amorphous 36.1Al2O3·40.8SiO2·23.1BaO
functional: ML-r²SCAN with HSE06's shift
remark: a learned potential made the glass; this method failed a lab check
predicted Tauc band gap: 6.1 eV

a-Po85Ga7Si8
functional: ML-r²SCAN+D3
remark: a learned potential made the glass
energy of formation (E_form): -0.1 eV atom⁻¹

Mg solute in Mo at 700 K
functional: ML-DFT-r2SCAN
intergranular segregation free energy: -0.5 eV

hexagonal Y2Ni12C7(10-10) (P-6)
functional: ML-DFT-r2SCAN
meta-GGA (r2SCAN) adsorption energy for *H: -0.8 eV

triclinic Ba3Sr3Al2Sb6 (P1)
functional: ML-r²SCAN+rVV10
valence-band hole effective mass: 0.5 m_e

AcNaOS (P4/nmm)
functional: ML-DFT-r2SCAN
εs: 14

MoAl5 on top of diamond(110)
functional: ML-r²SCAN with HSE06 band edges
remark: this method failed a lab check
electron injection barrier: 4.4 eV

trigonal BaLa6Si3B6O24F2 (P3m1)
functional: ML-DFT-r2SCAN
εs: 13